Estimates, from a fitted model

Columns: ML-estimated direct band gap [eV]; ML-estimated Debye temperature [kelvins]; ML-estimated volume per atom [Å³]; ML-estimated hardness [HV]
Al₀.₉₆₉Ga₀.₀₅₁In₁.₉₆Co₁.₀₂P₄, 1.47 351 20.5 665
ZnAl₀.₅₁Ga₁.₄₉O₄ (#227), 5.43 595 10.12 1298
Br5 C1 La3 (#2), 1.21 180 30.7 186
Na2 O6 Te1 W1, 4.40 294 14.22 328
O10 S2 Sb2 W1, 3.72 259 14.31 279
Ti2Os2O7, 0.45 489 10.63 1352
Ba1 Cu1 Se3 Tm1, 2.18 222 25.2 235
SnS₀.₆₁Se₀.₃₉, 1.14 206 25.2 66
Co3 O8 Ta2, 2.76 418 11.05 815
Ag3 Nb1 Se4 (#215), 2.45 158 27.6 141
Hg2 S4 Si1, 2.57 189 22.8 159
Mg0.66Ni0.34O, 4.67 787 9.25 879
C4 Ga4 Si1 (#186), 2.67 587 12.33 1020
Al1 Na3 Sb2, 1.43 214 28.7 195
O3 Rh1 Sc1, 2.06 526 10.43 1408
Ag2 Eu3 Sn2 Te8, 1.23 151 32.1 147
Ba3 Ge2 O16 Tl6, 1.97 271 15.35 478
O8 Si1 Tm2 W1, 4.55 420 11.60 862
GeS₀.₈₈Se₀.₁₂, 1.55 266 21.0 152
Fe2 Hf1 O4, 2.30 392 11.76 705
Cs4 In3 Mn2 Te10 Tl3, 1.47 116 38.1 111
F6 Sr2 Zn1, 9.37 352 14.03 222
Cu1 Se3 Sr1 Tb1, 2.23 229 24.4 229
Rh1 Sn1 Ta1, 2.16 310 19.18 752
N2 Rb1 Ta1, 2.92 252 19.46 590
Ni1 S4 W1, 0.93 272 17.47 469
N6Bi, 3.19 218 15.22 197
Rb₂AgBiI₁.₇Br₄.₃ (#225), 2.44 131 37.1 66
Gd8 S22 Ta7, 0.99 282 19.88 424
YGaOTe2, 1.49 207 24.6 329
As1 Na1 O4 Sr1, 6.01 392 14.13 325
CuGa2S4, 1.60 306 19.81 349